Estimates for ideal, clean interfaces

At the ML-predicted r2SCAN+rVV10 level, a PtAl(100)/ScSe(100) stack shows a work of separation of 1.64 J/m². According to ML-predicted r2SCAN+rVV10, a TiSi$_{2}$(111) (Fddd)/ScPdSb(110) stack (remark: this method failed a lab check: work of separation) has a work of separation of 1.91 J/m². According to ML-predicted r2SCAN+rVV10, Pm-3m PrMg(110) on R-3m KErTe2(10-14) (remark: this method failed a lab check: work of separation) has a work of separation of 0.98 J/m². According to ML-predicted r2SCAN+rVV10, an Ag(110)/Ag$_{2}$GeS$_{3}$(110) stack (remark: this method failed a lab check: work of separation) has a work of separation of 1.11 J/m². According to ML-predicted r2SCAN+rVV10, an YbHg(110)/WTe$_{2}$(001) stack has a work of separation of 1.12 J/m². According to ML-predicted r2SCAN+rVV10, a Ni$_{3}$N(0001)/NaCl(100) stack (remark: this method failed a lab check: work of separation) has a work of separation of 0.56 J/m². At the ML-predicted r2SCAN+rVV10 level, a Ti$_{3}$Al(10-10)/MoP(10-10) stack shows a work of separation of 4.28 J/m². According to ML-predicted r2SCAN+rVV10, an Al(100)/SmRh(100) stack has a work of separation of 4.19 J/m². According to ML-predicted r2SCAN+rVV10, a MgF$_{2}$(101)/OsAs$_{2}$(010) stack has a work of separation of 0.34 J/m². At the ML-predicted r2SCAN+rVV10 level, a Cu$_{2}$GeTe$_{3}$(010)/rhombohedral CuAlO$_{2}$(01-12) stack (remark: this method failed a lab check: work of separation) shows a work of separation of 0.64 J/m². At the ML-predicted r2SCAN+rVV10 level, a TiSi$_{2}$(001) (Cmcm)/HgCdO$_{2}$(11-1) stack (remark: this method failed a lab check: work of separation) shows a work of separation of 2.01 J/m². At the ML-predicted r2SCAN+rVV10 level, a Mo$_{5}$Ge$_{3}$(110)/Co$_{2}$Si(100) stack shows a work of separation of 4.8 J/m². At the ML-predicted r2SCAN+rVV10 level, a Ti(10-10)/TiSb$_{2}$(110) stack shows a work of separation of 3.28 J/m². At the ML-predicted r2SCAN+rVV10 level, Fm-3m MgO(100) on Pm-3m CsPbF3(100) shows a work of separation of 0.52 J/m². According to ML-predicted r2SCAN+rVV10, Pm-3m TaIr3(100) on Pm-3m CsPbCl3(110) (remark: this method failed a lab check: work of separation) has a work of separation of 1.04 J/m². According to ML-predicted r2SCAN+rVV10, Pm-3m TbMg(110) on Pm-3m PrHg(100) has a work of separation of 2 J/m².